compound & symmetry & method & result \\
\hline
AgNb₁₆Pt & I4/mmm & ML-r²SCAN & plasma frequency along the direction where it is lowest 4.02 eV \\
B₃EuO₁₀Sr₄ & Cm & ML-r²SCAN and HSE06 & k²_max (thickness-shear mode) 8.2 % \\